Estimates, from a fitted model

Each compound, then its ML-estimated bandgap [eV]
Cs₂VCuS₄ = 1.80
PbZr0.04Ti0.96O3 [P4mm] = 3.61
Ge(LaS₂)₂ = 2.33
Na0.3O2.92Tm0.3Y1.7 = 5.88
CaCu₀.₀₂Ag₀.₉₈As = 0.52
RbTe₅Bi₃ = 0.17
HoBiMo2O9 = 2.87
CaGeP₂ = 1.80
CrSe₆Mo = 0.77
Cu₁.₉Pt₀.₁O = 2.26
NiSiB₆ = 1.46
K₀.₇₅Rb₀.₂₅F = 10.20
Pr₂.₈Gd₀.₂MoO₆Cl₃ [P6₃/m, no. 176] = 2.92
LiSrN = 1.41
AgCu₂SbO₄ = 1.12
Rb₂AgBi₀.₂₆Sb₀.₇₄Br₆ = 2.10
K₉SmTl₂Te₆S = 1.94
Eu₃FeO₆ = 2.97
MnZnBiF = 0.74
Cr₀.₀₈Sc₀.₉₂CuCa₀.₀₃O₂ = 3.65
CsNa₁.₇Li₀.₃Sb = 0.90
Hf0.1Mo0.9O2 [P63/mmc] = 1.05
Gd₄Ti(SO)₄ [C2/m, no. 12] = 1.05
K₂In₂Te₆Si = 1.65
EuZnGeSe₄ = 2.15
Ba3Si(AsSe4)2 = 1.62
NaNdSiS₄ = 3.45
HgAuSe₂O₆ = 2.92
Ga₂Cu₀.₉₈K₀.₀₂S₃.₅ = 2.36
Cl3MnRb [C2221] = 5.20
Bi₀.₉Sb₁.₁Te₃ = 0.16
Ag₁₈C₃Cl₇N₉Sn₂ = 2.16